ML estimates for real and hypothetical materials (not calculations).

amorphous TaTiHfO$_x$ (Ta:Ti:Hf = 68:17:15) by ML-r²SCAN (remark: a learned potential made the glass) => zero-frequency dielectric constant 19.8
amorphous InGeSnGaO$_x$ (In:Ge:Sn:Ga = 52:19:15:14) by ML-r²SCAN (remark: a learned potential made the glass) => zero-frequency dielectric constant 13.9